Learned estimates of DFT results for materials that may not exist:

ML-DFT-r2SCAN run on BaZr2Si2 in Cmcm, no. 63 finished: intrinsic resistivity at 300 K = 56 μΩ cm
ML-DFT-r2SCAN run on La9DyTi3As17Pd4 in Fmmm, no. 69 finished: intrinsic resistivity at 300 K = 97 μΩ cm
ML-DFT-PBEsol run on Ho2SiB2 in P-6m2, no. 187 finished: intrinsic resistivity at 300 K = 29.6 μΩ cm
ML-DFT-r2SCAN run on Ca3NiZn3 in C2/m, no. 12 finished: intrinsic resistivity at 300 K = 31.9 μΩ cm
ML-DFT-r2SCAN run on HoZr2Cr3Ir2 in Cmcm, no. 63 finished: intrinsic resistivity at 300 K = 69 μΩ cm
ML-DFT-PBEsol run on Ti7Be3MoN12 in P-3, no. 147 finished: intrinsic resistivity at 300 K = 77 μΩ cm
ML-DFT-r2SCAN run on titanium trialuminide (TiAl3) in I4/mmm, no. 139 finished: intrinsic resistivity at 300 K = 11.3 μΩ cm
ML-DFT-r2SCAN run on HoCu2Al2 in I4/mmm, no. 139 finished: intrinsic resistivity at 300 K = 10.8 μΩ cm
ML-DFT-PBEsol run on MgPd in Pm-3m, no. 221 finished: intrinsic resistivity at 300 K = 4.03 μΩ cm
ML-DFT-r2SCAN run on UTiInCuTe2 in P4/nmm, no. 129 finished: intrinsic resistivity at 300 K = 102 μΩ cm
ML-DFT-PBEsol run on PaV44 in P21 finished: intrinsic resistivity at 300 K = 151 μΩ cm
ML-PBEsol + SOC run on Au2HfMn in Fm-3m, no. 225 finished: intrinsic resistivity at 300 K = 38.2 μΩ cm
ML-DFT-r2SCAN run on YbMnSb2 in P4/nmm, no. 129 finished: intrinsic resistivity at 300 K = 39.9 μΩ cm
ML-DFT-r2SCAN run on Zn4Ga3Fe4Ir2 in P-6m2, no. 187 finished: intrinsic resistivity at 300 K = 42.0 μΩ cm
ML-DFT-r2SCAN run on LaPdPt2Ga2 in Cmmm, no. 65 finished: intrinsic resistivity at 300 K = 25.0 μΩ cm
ML-DFT-r2SCAN run on MnNi8Ir7Rh20 in P42/mnm finished: intrinsic resistivity at 300 K = 25.2 μΩ cm